Estimates, from a fitted model

Columns: ML-estimated bulk modulus [GPa]; ML-estimated Debye temperature [K]; ML-estimated formation enthalpy per atom [eV/atom]
C0.08Zr0.92N0.964 is 240 591 -1.84
KSi3 is 38 384 -0.07
Hg2Ni6Fe3Cs2Cl24 is 22 179 -1.17
Fe3P0.3S0.7 is 140 341 -0.25
K4TiO4 is 39 303 -2.33
Os3Ni2O8 is 210 400 -1.09
Ga2SiO5 is 150 603 -2.61
C0.1Mo0.9 is 280 427 -0.03
LaFe3S6 is 58 297 -1.03
Pd3Ag3Ti is 140 272 -0.27
Cd2V3SmO11 is 100 357 -2.45
Ca0.98Sr0.02TiO3 is 170 634 -3.45
Na4MgCl6 is 25 291 -2.16
Mg0.5Cu0.5O (Fm-3m) is 140 580 -1.92
Ag9Sn2Na3P4S18 is 42 213 -0.46
Fe0.84Ba0.21Te is 34 186 -0.52